Estimated by a model fitted to DFT

Calculations on the anti-Ruddlesden-Popper Ca<sub>4</sub>P<sub>2</sub>O (001)/orthorhombic Te<sub>2</sub>SO<sub>7</sub> (010) interface with surrogate r²SCAN+rVV10 yield a work per unit area to separate the interface into two free surfaces of 0.32 J m-2.
Calculations on the cubic LaNi<sub>2</sub> (100)/cubic Sc<sub>3</sub>InN (100) interface with surrogate r²SCAN+rVV10 yield a work per unit area to separate the interface into two free surfaces of 2.49 J m-2.